Machine-learning estimates for known or invented materials (not calculations):

C₉H₁₄F₆O₃As (P1̄, no. 2) was studied in ML-r2SCAN+rVV10, where its estimated band gap Eg equals 4.35 eV. Within ML-r²SCAN, the (1 1 0) surface of NbUB₂ (Cmcm, no. 63) is found to have an E_surf of 2.50 J/m².